ML-r2SCAN+rVV10 gives glassy B19C49Si27Ti5 (2.866 g/cm3) (remark: a learned potential made the glass) a Young's modulus of 325 GPa.

ML-r2SCAN+rVV10 predicts that C4H6PtS6 [P21/c] (remark: without LO-TO splitting) has a highest zone-center phonon frequency of 2815 cm⁻¹.

ML-r2SCAN meta-GGA predicts that ordered Mg0.625Cd0.375Se0.125S0.875 [R32] has an estimated band gap of 2.4 eV.

ML-r2SCAN+rVV10 with HSE06 band edges gives Sc(0001) on BaWO4(101) (scheelite structure) an electron barrier of 0.9 eV.

ML-r2SCAN meta-GGA predicts that InZnAsSe [P63mc] has an electronic permittivity by r2SCAN of 9.

ML-r2SCAN, quasi-harmonic to first order gives HgInAlSe4 [I-4] a mean linear thermal expansion at 300 K by r2SCAN of 8 10⁻⁶/K.

ML-r2SCAN+rVV10 gives the HfRu(110)/NiSb2(010) interface (remark: this method failed a lab check) a work of separation of 2.6 J/m².

ML-HSE06 hybrid DFT predicts that Na2Sc2HfSe6 [C2/m] has an estimated band gap of 1.9 eV.

ML-r2SCANh predicts that ZrV(BO3)2 [R-3] (remark: without LO-TO splitting) has a highest zone-center phonon frequency of 1250 cm⁻¹.

ML-r2SCAN+rVV10 gives the CoPt(001)/BaZrO3(100) interface (remark: this method failed a lab check) a work of separation of 1.8 J/m².

ML-r2SCAN meta-GGA gives Zr2Ga/AlP(001) an interface energy of 0.0 J/m².

ML-HSE06 hybrid DFT gives a (10-11)-oriented Li8GeO6 surface [R-3] (from the bulk band edges) an ionization potential of 5.4 eV.